Surrogate-model predictions

compound; space group; system; functional; remark; result
HfO2; Pca21; Lu on Hf's site next to a vacancy of Hf; ML-HSE06; -; binding energy E_b for neutral pair from neutral constituents (positive means attraction) 0.83 eV
4H-silicon carbide; -; Ti–Ag complex (TiSi–AgC); ML-predicted HSE06; shallow levels aren't counted; (0/1-) defect level above the top of the valence band 1.35 eV
monoclinic zirconia; -; P–Nb complex (PO–NbZr); surrogate HSE06; -; binding energy E_b for Nb_Zr¹⁺ + P_O³⁺ ⇌ (Nb_Zr–P_O)⁴⁺ (positive means attraction) -0.01 eV